# Learned estimates of DFT results for known or invented materials (not calculations)

We ran an ML model of a dielectric-dependent hybrid + spin-orbit coupling on β-Al0.75In0.5Ga0.75O3/β-Al0.75Ga1.25O3 on β-Al0.5Ga1.5O3(010) (remark: this method failed a lab check) and found that its valence-band offset (β-Al₀.₇₅In₀.₅Ga₀.₇₅O₃ minus β-Al₀.₇₅Ga₁.₂₅O₃) is 0.07 eV. We ran an ML model of a dielectric-dependent hybrid + spin-orbit coupling on LaAl0.25Sc0.75O3/YScO3 on SrTiO3(001) (remark: this method failed a lab check) and found that its valence-band offset (LaAl₀.₂₅Sc₀.₇₅O₃ minus YScO₃) is 0.03 eV. We ran an ML model of a dielectric-dependent hybrid + spin-orbit coupling on β-Al0.75In0.5Ga0.75O3/β-Ga2O3 on β-In2O3(001) (remark: this method failed a lab check) and found that its valence-band offset (β-Al₀.₇₅In₀.₅Ga₀.₇₅O₃ minus β-Ga₂O₃) is -0.01 eV. We ran an ML model of a dielectric-dependent hybrid + spin-orbit coupling on the junction between SrTi₀.₅Zr₀.₅O₃ and SrSn₀.₂₅Zr₀.₇₅O₃ on PbSn₀.₅Ti₀.₅O₃(001) (remark: this method failed a lab check) and found that its valence-band offset (SrZr₀.₅Ti₀.₅O₃ minus SrZr₀.₇₅Sn₀.₂₅O₃) is 0.40 eV. We ran an ML model of a dielectric-dependent hybrid + spin-orbit coupling on Ba0.5Pb0.5Hf0.5Ti0.5O3/YLuO3 on KTaO3(001) (remark: this method failed a lab check) and found that its valence-band offset (Ba₀.₅Pb₀.₅Hf₀.₅Ti₀.₅O₃ minus YLuO₃) is 0.18 eV. We ran an ML model of a dielectric-dependent hybrid + spin-orbit coupling on β-Al1.5In0.25Ga0.25O3/β-Al0.25In0.25Ga1.5O3 on β-AlGaO3(010) (remark: this method failed a lab check) and found that its valence-band offset (β-Al₁.₅In₀.₂₅Ga₀.₂₅O₃ minus β-Al₀.₂₅In₀.₂₅Ga₁.₅O₃) is -0.24 eV. We ran an ML model of a dielectric-dependent hybrid + spin-orbit coupling on the junction between LaInO₃ and SrTi₀.₇₅Zr₀.₂₅O₃ on Ba₀.₅Sr₀.₅ZrO₃(001) (remark: this method failed a lab check) and found that its valence-band offset (LaInO₃ minus SrZr₀.₂₅Ti₀.₇₅O₃) is -0.15 eV. When K0.5Ag0.5TaO3/NaSbO3 on BaTiO3(001) is calculated with an ML model of a dielectric-dependent hybrid + spin-orbit coupling (remark: this method failed a lab check), the valence-band offset (K₀.₅Ag₀.₅TaO₃ minus NaSbO₃) is 0.68 eV. We ran an ML model of a dielectric-dependent hybrid + spin-orbit coupling on the junction between BaSnO₃ and Y₀.₅Bi₀.₅Sc₀.₂₅In₀.₇₅O₃ on BiInO₃(001) (remark: this method failed a lab check) and found that its valence-band offset (BaSnO₃ minus Y₀.₅Bi₀.₅Sc₀.₂₅In₀.₇₅O₃) is -1.27 eV. When BaTiO3/YSc0.5In0.5O3 on SrSn0.5Ti0.5O3(001) is calculated with an ML model of a dielectric-dependent hybrid + spin-orbit coupling (remark: this method failed a lab check), the valence-band offset (BaTiO₃ minus YSc₀.₅In₀.₅O₃) is 0.39 eV. We ran an ML model of a dielectric-dependent hybrid + spin-orbit coupling on the junction between SrSn₀.₅Zr₀.₅O₃ and Sr₀.₅Ba₀.₅ZrO₃ on LaScO₃(001) (remark: this method failed a lab check) and found that its valence-band offset (SrZr₀.₅Sn₀.₅O₃ minus Ba₀.₅Sr₀.₅ZrO₃) is -0.18 eV. When SrZr0.75Sn0.25O3/Ba0.5Ca0.5Zr0.25Hf0.75O3 on SrSnO3(001) is calculated with an ML model of a dielectric-dependent hybrid + spin-orbit coupling (remark: this method failed a lab check), the valence-band offset (SrZr₀.₇₅Sn₀.₂₅O₃ minus Ba₀.₅Ca₀.₅Zr₀.₂₅Hf₀.₇₅O₃) is -0.04 eV. When the junction between La₀.₅Bi₀.₅Al₀.₇₅Sc₀.₂₅O₃ and AgTaO₃ on BiAl₀.₂₅Sc₀.₇₅O₃(001) is calculated with an ML model of a dielectric-dependent hybrid + spin-orbit coupling (remark: this method failed a lab check), the valence-band offset (La₀.₅Bi₀.₅Al₀.₇₅Sc₀.₂₅O₃ minus AgTaO₃) is -0.35 eV. We ran an ML model of a dielectric-dependent hybrid + spin-orbit coupling on the junction between β-Al₀.₂₅In₀.₅Ga₁.₂₅O₃ and β-Ga₁.₇₅Al₀.₂₅O₃ on β-Ga₂O₃(001) (remark: this method failed a lab check) and found that its valence-band offset (β-Al₀.₂₅In₀.₅Ga₁.₂₅O₃ minus β-Al₀.₂₅Ga₁.₇₅O₃) is 0.18 eV. We ran an ML model of a dielectric-dependent hybrid + spin-orbit coupling on the junction between Pb₀.₅Sr₀.₅HfO₃ and KNbO₃ on PbZr₀.₂₅Ti₀.₇₅O₃(001) (remark: this method failed a lab check) and found that its valence-band offset (Sr₀.₅Pb₀.₅HfO₃ minus KNbO₃) is 0.89 eV. When the junction between β-Ga₁.₅In₀.₅O₃ and β-Ga₁.₅Al₀.₅O₃ on β-In₀.₂₅Ga₁.₇₅O₃(001) is calculated with an ML model of a dielectric-dependent hybrid + spin-orbit coupling (remark: this method failed a lab check), the valence-band offset (β-In₀.₅Ga₁.₅O₃ minus β-Al₀.₅Ga₁.₅O₃) is 0.00 eV. When the junction between Sr₀.₅Pb₀.₅Hf₀.₅Ti₀.₅O₃ and KNb₀.₂₅Ta₀.₇₅O₃ on Sr₀.₅Pb₀.₅Ti₀.₇₅Ge₀.₂₅O₃(001) is calculated with an ML model of a dielectric-dependent hybrid + spin-orbit coupling (remark: this method failed a lab check), the valence-band offset (Sr₀.₅Pb₀.₅Hf₀.₅Ti₀.₅O₃ minus KTa₀.₇₅Nb₀.₂₅O₃) is 1.20 eV. When the junction between Na₀.₅K₀.₅TaO₃ and SrSnO₃ on BaHf₀.₇₅Ge₀.₂₅O₃(001) is calculated with an ML model of a dielectric-dependent hybrid + spin-orbit coupling (remark: this method failed a lab check), the valence-band offset (K₀.₅Na₀.₅TaO₃ minus SrSnO₃) is 0.59 eV. We ran an ML model of a dielectric-dependent hybrid + spin-orbit coupling on the junction between LaScO₃ and NaSbO₃ on KTaO₃(001) (remark: this method failed a lab check) and found that its valence-band offset (LaScO₃ minus NaSbO₃) is 0.58 eV. When the junction between β-Al₀.₇₅In₀.₅Ga₀.₇₅O₃ and β-In₀.₅Al₁.₅O₃ on β-Al₀.₅In₀.₂₅Ga₁.₂₅O₃(001) is calculated with an ML model of a dielectric-dependent hybrid + spin-orbit coupling (remark: this method failed a lab check), the valence-band offset (β-Al₀.₇₅In₀.₅Ga₀.₇₅O₃ minus β-Al₁.₅In₀.₅O₃) is 0.37 eV. When the junction between SrTi₀.₅Zr₀.₅O₃ and SrHfO₃ on PbSnO₃(001) is calculated with an ML model of a dielectric-dependent hybrid + spin-orbit coupling (remark: this method failed a lab check), the valence-band offset (SrZr₀.₅Ti₀.₅O₃ minus SrHfO₃) is 0.35 eV. When the junction between β-Al₁.₂₅In₀.₅Ga₀.₂₅O₃ and β-Ga₀.₅Al₁.₅O₃ on β-Al₀.₅Ga₁.₅O₃(010) is calculated with an ML model of a dielectric-dependent hybrid + spin-orbit coupling (remark: this method failed a lab check), the valence-band offset (β-Al₁.₂₅In₀.₅Ga₀.₂₅O₃ minus β-Al₁.₅Ga₀.₅O₃) is 0.02 eV. When the junction between NaNbO₃ and Ag₀.₅Na₀.₅TaO₃ on YScO₃(001) is calculated with an ML model of a dielectric-dependent hybrid + spin-orbit coupling (remark: this method failed a lab check), the valence-band offset (NaNbO₃ minus Na₀.₅Ag₀.₅TaO₃) is -0.38 eV. When K0.5Na0.5Ta0.5Nb0.5O3/PbTiO3 on PbSn0.5Ti0.5O3(001) is calculated with an ML model of a dielectric-dependent hybrid + spin-orbit coupling (remark: this method failed a lab check), the valence-band offset (K₀.₅Na₀.₅Ta₀.₅Nb₀.₅O₃ minus PbTiO₃) is -1.03 eV.